Estimates from a network trained on simulations (not first-principles results):

[ML-r2SCAN+rVV10] ZnSnF₆(11-20) grown on DyNiSb(100) (remark: this method failed a lab check): work of separation = 1.55 J/m²
[ML-r2SCAN+rVV10] LaAsTe(001) grown on LaCuOSe(102) (remark: this method failed a lab check): work of separation = 0.98 J/m²
[ML-r2SCAN+rVV10] P63/mmc Tl(0001) on P63/mmc MoS2(0001) (remark: this method failed a lab check): work of separation = 0.49 J/m²
[ML-r2SCAN+rVV10] Ta₂AlC(0001) grown on Zr₂InN(0001) (remark: this method failed a lab check): work of separation = 5.09 J/m²